These calculated values have been blurred a little, so none is exact.

According to approximate r²SCAN+rVV10 with HSE06 band edges, the conduction band discontinuity ΔEc (positive if higher in the film) for the lead selenide (110) (Fm3̄m)/rubidium sulfide (110) (Fm3̄m) heterojunction equals -0.97 eV.
In the approximate r²SCAN+rVV10 with HSE06 band edges description of Fm-3m Cs2PtCl6(111) on Fm-3m SnF3(111), the conduction band discontinuity ΔEc (positive if higher in the film) is about -1.1 eV.
The approximate r²SCAN+rVV10 with HSE06 band edges data give the conduction band discontinuity ΔEc (positive if higher in the film) for the sodium fluoride (100) (Fm3̄m)/gallium fluoride (011̄2) (R3̄c) heterojunction as 5.68 eV.
Going by approximate r²SCAN+rVV10 with HSE06 band edges, the conduction band discontinuity ΔEc (positive if higher in the film) for the RbDyO₂(0001) (R3̄m)/InGaSb₂(112) (P4̄m2) [zincblende (110)] heterojunction (remark: 4f levels left out) should be 4.31 eV.
When Pnma Sr2Ge(100) on R-3c Ga2O3(10-11) is treated with approximate r²SCAN+rVV10 with HSE06 band edges, the conduction band discontinuity ΔEc (positive if higher in the film) is about 0.13 eV.
Question: For the silicon(110) (Fd3̄m)/Bi₂In₄S₉(100) (P2₁/m) heterojunction, what is the conduction band discontinuity ΔEc (positive if higher in the film) in approximate r²SCAN+rVV10 with HSE06 band edges? Answer: 1.21 eV.
Using approximate r²SCAN+rVV10 with HSE06 band edges, we find that the conduction band discontinuity ΔEc (positive if higher in the film) for the calcium oxide (100) (Fm3̄m)/OsAl₂(001) (I4/mmm) heterojunction is about -0.6 eV.
The conduction band discontinuity ΔEc (positive if higher in the film) obtained with approximate r²SCAN+rVV10 with HSE06 band edges for the MgTe₂O₅(110) (Pbcn)/InGaO₃(0001) (P6₃/mmc) heterojunction is about 1.59 eV.
Modelling the aluminum antimonide (110) (F4̄3m)/indium niobate (110) (P2/c) heterojunction with approximate r²SCAN+rVV10 with HSE06 band edges, one finds that the conduction band discontinuity ΔEc (positive if higher in the film) is 0.22 eV.
We report the approximate r²SCAN+rVV10 with HSE06 band edges conduction band discontinuity ΔEc (positive if higher in the film) for P42/nmc ZrO2(001) on F-43m ZnSe(100) as -0.46 eV.
When the antimony telluride (0001) (R3̄m)/strontium nitride bromide (101̄1) (R3̄m) heterojunction is treated with approximate r²SCAN+rVV10 with HSE06 band edges, the conduction band discontinuity ΔEc (positive if higher in the film) is -2.40 eV.
What does approximate r²SCAN+rVV10 with HSE06 band edges give for the conduction band discontinuity ΔEc (positive if higher in the film) of the TmNiSb(110) (F4̄3m)/lanthanum oxytelluride (103) (I4/mmm) heterojunction (remark: 4f levels left out)? -0.96 eV.
We consider the Ba₂ZnAs₂(010) (Ibam)/NdPdBi(100) (F4̄3m) heterojunction (remark: 4f levels left out), for which the approximate r²SCAN+rVV10 with HSE06 band edges conduction band discontinuity ΔEc (positive if higher in the film) is -0.3 eV.
Next is the silicon nitride (101̄0) (P31c)/zinc sulfide (110) (F4̄3m) heterojunction, where approximate r²SCAN+rVV10 with HSE06 band edges puts the conduction band discontinuity ΔEc (positive if higher in the film) at 2.56 eV.
When the germanium telluride (112̄0) (R3m)/zinc orthostannate (010) (Imma) [spinel (110)] heterojunction is treated with approximate r²SCAN+rVV10 with HSE06 band edges, the conduction band discontinuity ΔEc (positive if higher in the film) is 0.3 eV.
